Surrogate-model predictions

| formula | functional | remark | work of separation [J/m²] |
|---|---|---|---|
| Cr₃C₂(100)/BaO(100) interface | ML-estimated r2SCAN+rVV10 | this method failed a lab check: work of separation | 1.24 |
| Fm-3m Pt(111) on Pm-3m LuPd(100) | ML-estimated r2SCAN+rVV10 | - | 5.28 |